amorphous Si43Bi39Fe18 oxide by ML-r2SCAN meta-GGA (remark: a learned potential made the glass) → static dielectric constant ε$_{0}$ 13.1
PdPt$_{4}$ in Immm, no. 71 by ML-r2SCAN meta-GGA → estimated band-gap energy 0.00 eV
HfSiO$_{4}$ with a NiTi overlayer by ML-r2SCAN meta-GGA (remark: a learned potential made the glass) → unrelaxed work of adhesion 2.32 J m-2
HfPrF$_{7}$(10$\bar{1}$) slab in P2$_{1}$, no. 4, from the bulk band edges by ML-r²SCAN+U (remark: 4f levels left out) → valence band maximum below the vacuum level 10.40 eV
Si$_{5}$Sn$_{2}$Sb$_{2}$ in C2/m, no. 12 by ML-r2SCAN meta-GGA → plasma frequency ω$_{p}$ 2.44 eV
Ni$_{2}$LaSi$_{3}$ in Cmcm, no. 63 by ML-r2SCAN meta-GGA → plasma frequency ω$_{p}$ 3.20 eV
Pd2AuGa in I4/mmm, (103) surface by ML-r²SCAN+rVV10 → surface energy γ 1.60 J m-2
AlSi$_{2}$Se$_{6}$(010) slab in C222, no. 21 by ML-r²SCAN+rVV10 → work function φ 5.77 eV
Ga$_{7}$Mn$_{5}$Zr in Imm2, no. 44 by ML-r2SCAN meta-GGA → ρ(300 K) 101 μΩ·cm
Ga$_{2}$ZnSe$_{4}$ in I$\bar{4}$, no. 82, selenium antisite on the zinc site by ML-DD-RSH-CAM (remark: further charges may be stable) → (+1/0) CTL above the VBM 0.81 eV
CoAu$_{2}$ScB$_{3}$(110) slab in F$\bar{4}$3m, no. 216 by ML-r2SCAN meta-GGA → work function φ 4.45 eV
SrYAgS3 in Amm2 by ML-r²SCAN+rVV10 → CBM effective mass 0.57 m_e
AlGaAs (Al content 56.25%)/CdMgSe (Cd content 62.5%) heterojunction, coherently strained to (110)-oriented GaAs by ML-HSE06 + SOC (remark: this method failed a lab check) → valence band step from Cd$_{0.625}$Mg$_{0.375}$Se to Al$_{0.5625}$Ga$_{0.4375}$As 0.72 eV
Cu on β-Ga2O3(-201) by ML-r²SCAN with HSE06 band edges (remark: this method failed a lab check) → n-type SBH 0.96 eV
AuSn$_{2}$IrSr in I4mm, no. 107 by ML-r2SCAN meta-GGA → plasma frequency ω$_{p}$ 4.55 eV
amorphous Si94La6 oxynitride with 64% N by ML-r²SCAN with HSE06's shift (remark: a learned potential made the glass; this method failed a lab check) → estimated E$_{Tauc}$ 4.84 eV
FeRb$_{3}$S$_{3}$ in P2$_{1}$/c, no. 14 by ML-r²SCAN and r²SCAN+rVV10 → high-frequency dielectric constant 3.89
GaAs0.5Sb0.5/Hg0.625Mg0.375Se on InP(001) by ML-HSE06 + SOC (remark: this method failed a lab check) → conduction band step from GaAs$_{0.5}$Sb$_{0.5}$ to Hg$_{0.625}$Mg$_{0.375}$Se -0.74 eV
BaTe$_{2}$(100) deposited on BaMg$_{2}$Sb$_{2}$(0001) by ML-r²SCAN+rVV10 (remark: this method failed a lab check) → ideal work of separation 0.69 J m-2
Sr3Ga2P4 in C2/c, Ag on Ga's site by ML-DD-RSH-CAM (remark: further charges may be stable) → (+1/0) CTL above the VBM 0.09 eV
Ni(111)/HfGeO$_{4}$(112) (scheelite structure) stack by ML-r²SCAN+rVV10 with HSE06 band edges → n-type SBH 2.89 eV
La2Au3Ga4Sb in P-4m2 by ML-r2SCAN meta-GGA → plasma frequency ω$_{p}$ 3.80 eV
Ho6ReO12 in R-3, (10-14) surface by ML-r2SCAN meta-GGA → surface energy γ 1.20 J m-2
ordered Mg$_{0.5}$Zn$_{0.5}$PtW(010) slab in Cm, no. 8 by ML-r2SCAN meta-GGA → work function φ 4.51 eV